Machine-learning estimates, not calculations

* P-6m2 ZrTe(11-20) on F-43m GaAs(100): ML-estimated r²SCAN+rVV10 (remark: this method failed a lab check: work of separation) work of separation 1.35 J m⁻²
* Ag(111) deposited on NiSb2(110): ML-estimated r²SCAN+rVV10 work of separation 1.79 J m⁻²
* V2B3(010) deposited on LaCd(100): ML-estimated r²SCAN+rVV10 work of separation 2.6 J m⁻²
* P41212 Ti5Si4(001) on Pm-3m Ti3InN(100): ML-estimated r²SCAN+rVV10 work of separation 3.59 J m⁻²
* I-42m Cu2HgSiTe4(001) on Ibam SiSe2(010): ML-estimated r²SCAN+rVV10 work of separation 0.43 J m⁻²
* Fm-3m HfN(100) on R-3 BiI3(0001): ML-estimated r²SCAN+rVV10 (remark: this method failed a lab check: work of separation) work of separation 0.9 J m⁻²
* TiTe2(0001) deposited on hexagonal Co(10-10): ML-estimated r²SCAN+rVV10 work of separation 1.26 J m⁻²
* TmIn3(100) deposited on LaN(100): ML-estimated r²SCAN+rVV10 (remark: this method failed a lab check: work of separation) work of separation 1.28 J m⁻²
* PaAs(100) deposited on AuSn(10-11): ML-estimated r²SCAN+rVV10 work of separation 1.62 J m⁻²
* I4/mcm CuAl2(110) on I4/mmm WSi2(101): ML-estimated r²SCAN+rVV10 work of separation 2.93 J m⁻²
* Re(10-10) deposited on NdTe(100): ML-estimated r²SCAN+rVV10 work of separation 2.47 J m⁻²
* FePd(001) deposited on LaMg2(111): ML-estimated r²SCAN+rVV10 work of separation 3.18 J m⁻²
* Al(001) on TaN-ended Ta2N(11−21) (ε-Fe2N structure): ML-estimated r²SCAN+rVV10 (remark: this method has passed no lab check, and failed one on pairs that react) work of separation 3.08 J m⁻²
* Ba4Sb2O(001) deposited on Si3Ge(112) [diamond structure (110)]: ML-estimated r²SCAN+rVV10 work of separation 1.01 J m⁻²
* W(110) in contact with K-terminated KMgF3(001): ML-estimated r²SCAN+rVV10 (remark: this method failed a lab check: a work of adhesion's change between two substrates) work of separation 0.31 J m⁻²
* PrMg(110) deposited on LaTaO4(100): ML-estimated r²SCAN+rVV10 (remark: this method failed a lab check: work of separation) work of separation 1.29 J m⁻²
* F-43m ScNiSb(110) on P63/mmc MoTe2(0001): ML-estimated r²SCAN+rVV10 work of separation 0.72 J m⁻²
* MgRh2O4(100) deposited on CdSiAs2(101): ML-estimated r²SCAN+rVV10 work of separation 1.49 J m⁻²
* Pd2Si(11-21) deposited on BaMg2Bi2(0001): ML-estimated r²SCAN+rVV10 (remark: this method failed a lab check: work of separation) work of separation 1.39 J m⁻²
* Ti(0001) deposited on LaH2(111): ML-estimated r²SCAN+rVV10 work of separation 2.31 J m⁻²
* BaMgF4(010) deposited on WS2(0001): ML-estimated r²SCAN+rVV10 work of separation 0.3 J m⁻²
* NaO(10-10) deposited on Li2Se(110): ML-estimated r²SCAN+rVV10 work of separation 1.28 J m⁻²
* Ti5Al2C3(0001) deposited on AlAs(111)A: ML-estimated r²SCAN+rVV10 (remark: this method failed a lab check: work of separation) work of separation 2.83 J m⁻²
* TiN(100) deposited on Si(110): ML-estimated r²SCAN+rVV10 (remark: this method failed a lab check: work of separation) work of separation 1.45 J m⁻²
* SrAg5(0001) deposited on Zn2PN3(100): ML-estimated r²SCAN+rVV10 (remark: this method failed a lab check: work of separation) work of separation 1.21 J m⁻²
* Co2MnGe(100) deposited on TiW(100) [bcc (100)]: ML-estimated r²SCAN+rVV10 work of separation 5.13 J m⁻²
* Ru(10-11) deposited on V5Si3(100): ML-estimated r²SCAN+rVV10 work of separation 5.44 J m⁻²
* FeAl3Si2(001) deposited on cubic TaN(100): ML-estimated r²SCAN+rVV10 work of separation 2.68 J m⁻²
* AlB2(0001) deposited on BeO(0001)B: ML-estimated r²SCAN+rVV10 (remark: this method failed a lab check: work of separation) work of separation 1.32 J m⁻²
* Cu15Si4(100) deposited on Ag2BaGeS4(001): ML-estimated r²SCAN+rVV10 (remark: this method failed a lab check: work of separation) work of separation 1.13 J m⁻²
* IrO2(101) deposited on Zn(0001): ML-estimated r²SCAN+rVV10 work of separation 1.93 J m⁻²
* Immm RbO(011) on F-43m GaP(100): ML-estimated r²SCAN+rVV10 work of separation 0.46 J m⁻²